Machine-learning estimates for materials that may not exist (not first-principles results):

ML-r2SCAN gives Hf2Ti2Al4PdRh (P4/n) a volume-specific absorption cross-section σ_abs/V of a small sphere in H₂O (400–700 nm) of 16 μm²/μm³.
ML-r2SCAN gives Fe3S3Br (R-3) a volume-specific absorption cross-section σ_abs/V of a small sphere in H₂O (400–700 nm) of 16 μm²/μm³.
ML-r2SCAN predicts that hexagonal In2CuNi6 (#189) has a volume-specific absorption cross-section σ_abs/V of a small sphere in H₂O (400–700 nm) of 21 μm²/μm³.
ML-r2SCAN gives Ti5SbSe5 (C2/m) a volume-specific absorption cross-section σ_abs/V of a small sphere in H₂O (400–700 nm) of 16 μm²/μm³.
ML-r2SCAN gives tetragonal Au5ZrMg4 (#123) a volume-specific absorption cross-section σ_abs/V of a small sphere in H₂O (400–700 nm) of 16 μm²/μm³.
ML-r2SCAN gives orthorhombic CuMn3V4 (#47) a volume-specific absorption cross-section σ_abs/V of a small sphere in H₂O (400–700 nm) of 12 μm²/μm³.
ML-r2SCAN gives Mg14NiSn (P-6m2) a volume-specific absorption cross-section σ_abs/V of a small sphere in H₂O (400–700 nm) of 6.9 μm²/μm³.
ML-r2SCAN predicts that tetragonal Al2MgHf2La (#123) has a volume-specific absorption cross-section σ_abs/V of a small sphere in H₂O (400–700 nm) of 16 μm²/μm³.
ML-r2SCAN predicts that La2MgGe2 (P4/mbm) has a volume-specific absorption cross-section σ_abs/V of a small sphere in H₂O (400–700 nm) of 12 μm²/μm³.
ML-r2SCAN gives hexagonal Ag5In15Sr3C9 (#190) a volume-specific absorption cross-section σ_abs/V of a small sphere in H₂O (400–700 nm) of 17 μm²/μm³.
ML-r2SCAN predicts that cubic V3PdY4 (#221) has a volume-specific absorption cross-section σ_abs/V of a small sphere in H₂O (400–700 nm) of 18 μm²/μm³.
ML-r2SCAN gives monoclinic Au4Ir2Sc3 (#12) a volume-specific absorption cross-section σ_abs/V of a small sphere in H₂O (400–700 nm) of 13 μm²/μm³.
ML-r2SCAN gives orthorhombic SiMo2Mg (#40) a volume-specific absorption cross-section σ_abs/V of a small sphere in H₂O (400–700 nm) of 10 μm²/μm³.
ML-r2SCAN gives orthorhombic Zn2AuLaGe (#44) a volume-specific absorption cross-section σ_abs/V of a small sphere in H₂O (400–700 nm) of 16 μm²/μm³.
ML-r2SCAN predicts that orthorhombic Zn4PtPdTb2 (#38) has a volume-specific absorption cross-section σ_abs/V of a small sphere in H₂O (400–700 nm) of 19 μm²/μm³.
ML-r2SCAN predicts that tetragonal MgGaAu2Sr (#119) has a volume-specific absorption cross-section σ_abs/V of a small sphere in H₂O (400–700 nm) of 28 μm²/μm³.